{"formula": "LiAsTeO6", "sg": "P213", "xc": "ML-r2SCAN+rVV10", "energy of formation [eV per atom]": -1.40}
{"formula": "POCl₃", "sg": "Pnma, orthorhombic", "xc": "ML-r2SCAN+rVV10", "energy of formation [eV per atom]": -1.26}